About these data: all values are estimated by a machine-learned model of the named method and are neither calculated nor measured. Some random noise has been added.

We report the ML-r2SCAN meta-GGA film-substrate work of separation (including relaxation, with the impurity remaining on the surface where it is more stable) for ZnF₂(100) coated with Ti(0001), with 11.0 atoms of P per square nanometre at the boundary (remark: not checked against measurements) as 0.60 J m-2.
At the ML-r2SCAN meta-GGA level, the interface segregation energy for Zn at an interstitial site at the boundary between Ge(100) and a film of PtGe₂ (remark: an idealized interface) is -3.0 eV.
The ML-r2SCAN meta-GGA number for the relaxed work of adhesion of the NiAl(110)/B-terminated YB₂(0001) interface after the addition of 1.2e15 N atoms per square centimetre (remark: not checked against measurements) is 1.3 J m-2.
Question: For a defect pair of an indium-for-titanium substitution and a hydrogen-for-oxygen substitution in tetragonal STO, what is the E_b (energy released on pairing) for neutral defects in ML-HSE06 hybrid DFT? Answer: 0.9 eV.
System: TaB₂ on Si(111) with Zr at an interstitial site at the interface (remark: an idealized interface); functional: ML-r2SCAN meta-GGA; interface segregation energy: about -1.9 eV.
In the case of Pt(111)/baddeleyite-structured HfO₂(1̄11) with 4.6 atoms/nm² of Zr between film and substrate (remark: this method failed a lab check: a work of adhesion's change between two substrates), the relaxed interfacial work of separation from ML-r2SCAN+rVV10 is 2.0 J m-2.
Going by ML-r2SCAN meta-GGA, the relaxed interfacial work of separation for Al(111) on HfSi₂(111) with an amount of H equivalent to 0.44 ML trapped beneath the film (remark: not checked against measurements) should be 1.07 J m-2.
The predicted relaxed film-substrate work of separation for the interface between Cr(110) and Ta₂C(0001) containing P at 0.19 monolayer coverage (remark: not checked against measurements), using ML-r2SCAN meta-GGA, is 4.2 J m-2.
